| formula | symmetry | functional | unscreened plasma energy of free electrons [eV] |
|---|---|---|---|
| La2Te | Pnma | ML-DFT-r2SCAN | 2.1 |